Formula & Space group & System & Theory & Remark & Result \\
\hline
cubic Nb3Ge(111)/tetragonal CuGaSe2(110) interface & - & - & ML-r2SCAN+rVV10 & this method failed a lab check & work of separation 2.54 J/m² \\
Ba2Si & Pnma & La on Ba's site & ML-HSE06 & further charges may be stable & transition level above valence band (+1/0) 0.33 eV \\
Si/Ga0.875Al0.125As interface, strained to Si0.8125Ge0.1875 (001) & - & - & ML-HSE06 with spin–orbit coupling & this method failed a lab check & hole barrier from the first layer into the second -0.37 eV \\
Ge5H32C23N6O6 & P21/m, No. 11 & - & ML-HSE06 & - & predicted band gap 4.23 eV \\
Sr3Ge2O7 & I4/mmm, No. 139 & (1 0 5)-oriented surface & ML-r2SCAN & - & ionization energy 5.16 eV \\
perovskite gadolinium scandate & - & - & ML-r2SCAN & - & predicted band gap 4.68 eV \\
Mg8BiSn2 & Fmmm, No. 69 & - & ML-r2SCAN & - & bulk modulus 42.6 GPa \\
LaBiGeO5 & Pbca, No. 61 & - & ML-HSE06 & - & predicted band gap 4.83 eV \\
SrCoFeF6 & P42nm, No. 102 & - & ML-r2SCAN+U & - & hole mass 44 m_e \\
amorphous Sn74C14B12 oxide & - & - & ML-r2SCAN+rVV10 & a learned potential made the glass & formation energy -1.82 eV/atom \\
Sm3BeCrTe7 & P63, No. 173 & - & ML-r2SCAN & - & formation energy -1.21 eV/atom \\
Hg4GeTe5 & P21 & - & ML-r2SCAN and r2SCAN+rVV10 & - & static dielectric constant 24.8 \\